Surrogate-model predictions (not calculations)

[ML-HSEsol] Ge3 S4 Sr1 (R3m, rhombohedral): static ε_r = 21.7
[ML-DFT-r2SCAN] amorphous Si0.72Ta0.28O1.161N0.653 (remark: a learned potential made the glass): per-atom formation energy = -2.13 eV atom⁻¹
[ML-DFT-r2SCAN] LiPd4O5 (lithium palladium oxide) (P42/mmc, tetragonal), (112) surface: γ_surf = 1.32 J/m^2
[ML-r2SCAN+rVV10] orthorhombic MgB7 (001) covered by α-Al (100) (remark: this method failed a lab check): W_sep = 2.42 J/m^2
[ML-DFT-r2SCAN] Zr9Mn2Zn2S19 (zirconium manganese zinc sulfide) (Pmma, orthorhombic): estimated E_g = 0.00 eV
[ML-DFT-r2SCAN] crystalline PbWN2 on a-HfSiO4, interfacial oxygen 7 nm⁻² (remark: a learned potential made the glass): work of separation with slabs frozen at the interface geometry = 2.09 J/m^2
[ML-DFT-r2SCAN] ordered Mg0.25Cd0.5Hg0.25Te (P-421m, tetragonal): r2SCAN-calculated ε_inf = 7.60
[ML-DFT-r2SCAN] LaCo4P2 (lanthanum cobalt phosphide) (P42/mnm, tetragonal): unscreened plasma frequency = 2.49 eV
[ML-DFT-r2SCAN] Ca4 O7 Te1 (F-43m, cubic): shear elastic modulus = 29.9 GPa
[ML-DFT-r2SCAN] zinc-blende Sn0.5Ge0.5: shear elastic modulus = 36.5 GPa
[ML-DFT-r2SCAN] BaCdAlF7 (P2/c): static ε_r = 9.1
[ML-DFT-r2SCAN] Ba2Ag2Te2Se3O (C2/m) (remark: without LO-TO splitting): highest optical phonon frequency at Γ = 510 cm^-1
[ML-DFT-r2SCAN] Ca2Sn12Ir10O (calcium tin iridium oxide) (R3m, rhombohedral): shear elastic modulus = 59 GPa
[ML-r2SCAN+rVV10] rhombohedral Bi (0001) covered by hexagonal In2Se3 (10-10), coincidence cell 4 (remark: this method failed a lab check): W_sep = 0.39 J/m^2
[ML-PBEsol+U] N1 O4 Ru1 W1 (Cc, monoclinic) (remark: without LO-TO splitting): highest optical phonon frequency at Γ = 1028 cm^-1
[ML-DD-RSH-CAM] Al10 S19 Si2 (P-3c1, trigonal): estimated E_g = 2.92 eV
[ML-DFT-r2SCAN] Ag1 As1 S2 (I-42d, tetragonal): static ε_r = 12.4
[ML-r2SCAN+U] Mn3 Ni1 O24 P6 Pt2 (P1, triclinic): estimated E_g = 0.46 eV
[ML-r2SCAN+rVV10] bilayer Pb5S2I6 (remark: this method failed a lab check): work of separation W_sep = 0.220 J/m^2
[ML-GW (G0W0 from r2SCAN)] Ge15 Hf1 S1 Se7 Te8 (P1, triclinic): estimated E_g = 1.00 eV
[ML-r2SCAN+rVV10] K-Ru-Rh compound K2RuRh2 (Imm2, orthorhombic): shear elastic modulus = 20.5 GPa
[ML-r2SCAN+rVV10] C13H11BrO2S (P-1): effective mass (holes) = 7.9 mₑ
[ML-DFT-r2SCAN] MgIrGaAl (F-43m): ΔH_f = -0.48 eV atom⁻¹
[ML-DFT-r2SCAN] KCo2Cu21P5 (potassium cobalt copper phosphide) (P4, tetragonal), Co–K antisite pair, charge: 0: site-exchange energy for two neighboring atoms = 2.83 eV